compound	theory	remark	Schottky barrier Φn [eV]
monolayer MoSSe (Se side down) on Ta2Se	ML-r2SCAN+rVV10 with HSE06 band edges	this method failed a lab check	0.4
monolayer arsenene on Pd(100)	ML-r2SCAN+rVV10 with HSE06 band edges	this method failed a lab check	1.0